Predictions of a model fitted to DFT for real and hypothetical materials:

[ML-r2SCAN] La-Pd-In compound LaPdIn in Pbcm, (011) slab: work function Φ = 2.97 eV
[ML-r2SCAN] Ge6 S7 in P21/m, neutral Ge monovacancy (V_Ge), Ge-rich: formation energy = 0.84 eV
[ML-r2SCAN] Mo-Co-Pd compound Mo3CoPd2 in P-3m1, (11-20) slab: work function Φ = 4.68 eV
[ML-r2SCAN] Ca-Nd-Tc-Cu compound CaNd3Tc4Cu12 in Imm2, neutral Nd monovacancy (V_Nd), Nd-rich: formation energy = 3.38 eV
[ML-r2SCAN] Ta2VNi6Ga3 in Immm: shear modulus = 60 GPa
[ML-r²SCAN+rVV10 with HSE06 band edges] tetragonal Sm2O2Te(103)/orthorhombic BaSiO3(001) heterointerface (remark: 4f levels left out): barrier height for holes going from Sm2O2Te to BaSiO3 = 3.64 eV
[ML-r2SCAN] titanium tantalum carbide (Ti4TaC5) in I4/m: shear modulus = 213 GPa
[ML-r2SCAN] crystalline Re3Zr on amorphous HfO2 (remark: a learned potential made the glass): ideal work of separation with unrelaxed surfaces = 3.55 J m⁻²
[ML-r²SCAN+rVV10 with HSE06 band edges] CuAu(101)/Si3N4(0001) (β-silicon nitride type): n-type Schottky barrier height = 4.02 eV
[ML-r²SCAN+rVV10 with HSE06 band edges] orthorhombic RuAs2(010)/cubic CoCr2O4(111) heterointerface: barrier height for holes going from RuAs2 to CoCr2O4 = 0.78 eV
[ML-r²SCAN with HSE06 band edges] ScAu on GaP(001) (remark: this method failed a lab check): n-type Schottky barrier height = 0.83 eV
[ML-HSE06 + spin-orbit coupling] ZnS0.1875Se0.8125/AlAs on InP(001) (remark: this method failed a lab check): barrier height for electrons going from ZnS0.1875Se0.8125 to AlAs = 0.18 eV
[ML-r2SCAN] Y-Ir compound Y6Ir5 in I4/mmm, (114) slab: CO adsorption energy (r2SCAN) = -2.68 eV
[ML-HSE06] Ca4GeP4 in P42/nmc, interstitial H (remark: further charges may be stable): E(+1/0) - E_VBM = 0.77 eV
[ML-HSE06] As1 N1 O1 in P21/c, O monovacancy (V_O) (remark: further charges may be stable): E(+1/0) - E_VBM = 0.87 eV
[ML-RPBE] titanium molybdenum nitride (Ti3MoN5) in P-1, (001) slab: RPBE-calculated hydrogen adsorption energy ΔE_H* = -0.21 eV
[ML-r²SCAN with HSE06 band edges] Ga2AsP(110) with a ScIr overlayer (remark: this method failed a lab check): n-type Schottky barrier height = 0.86 eV
[ML-r2SCAN] Ba3 Ca1 O9 Sb2 in P63/mmc: ion-clamped dielectric constant (r²SCAN) = 3.61
[ML-r²SCAN+rVV10] Pt3Sn(111)/Al-terminated 312 MAX-type Ti3AlC2(0001) (remark: this method failed a lab check): work of separation W_sep = 3.66 J m⁻²
[ML-r²SCAN+D3] amorphous Ge27Ga9Se47Te17 (remark: a learned potential made the glass): formation energy = -0.20 eV atom⁻¹
[ML-r²SCAN+rVV10] Re(0001)/HfO2(−111) (baddeleyite type) (remark: this method failed a lab check): work of separation W_sep = 1.59 J m⁻²
[ML-r2SCAN] Mg-Hf-Fe compound Mg3HfFe8 in R3m: plasma frequency = 3.62 eV
[ML-r2SCAN] magnesium hafnium oxide (Mg4Hf3O10) in Fmm2: high-frequency dielectric constant = 3.56
[ML-r2SCAN] dysprosium osmium silicide (DyOs2Si2) in I4/mmm, (100) slab: S adsorption energy (r2SCAN) = -2.93 eV
[ML-r²SCAN+rVV10] Ir(111)/B-terminated CuAl2-type Mo2B(001) (remark: this method failed a lab check): work of separation W_sep = 4.99 J m⁻²
[ML-r2SCAN] glassy 47.6MgO·44.3SiO2·5.4La2O3·2.7Ta2O5 (remark: a learned potential made the glass): formation energy = -3.03 eV atom⁻¹
[ML-r2SCAN] ZnCr5S8 in I-4m2, (101) surface: E_vac − E_VBM = 5.22 eV
[an ML model of the study of a defect (r²SCAN, against HSE06's band edges)] AlTaO4 (aluminum tantalate) in C2/m, interstitial Mg (Mg_i) (remark: further charges may be stable): defect formation energy (DFE) with EF at the center of the band gap, under defect-favoring growth conditions = -0.20 eV
[ML-r2SCAN] lithium iridium magnesium silicide (LiIr2Mg2Si2) in Cmce: bulk modulus K = 123 GPa
[ML-r²SCAN+rVV10 with HSE06 band edges] monolayer GeSe on a Re(0001) electrode (remark: this method failed a lab check): n-type Schottky barrier height = 0.90 eV
[ML-r2SCAN] Bi28 Sb16 Se27 Zn3 in P-3m1: ion-clamped dielectric constant (r²SCAN) = 20.0
[ML-r²SCANh] barium radium molybdenum oxide (BaRaMo2O8) in R3m: high-frequency dielectric constant = 3.10